Values estimated by a neural network for real and hypothetical materials (not first-principles results):

[ML-r2SCAN+rVV10] RbKZnI4 [No. 107]: formation energy = -1.25 eV per atom
[ML-r²SCAN] amorphous silicon aluminum boron oxynitride (Al/(Si+Al+B) = 0.22, B/(Si+Al+B) = 0.16, N/(N+O) = 0.6) (remark: a learned potential made the glass): static dielectric constant = 7.19